compound & theory & remark & ΔE_form [eV atom⁻¹] \\
\hline
melt-quenched amorphous (HfO2)0.554(SrO)0.359(Y2O3)0.087 & ML-r2SCAN+rVV10 & a learned potential made the glass & -3.6 \\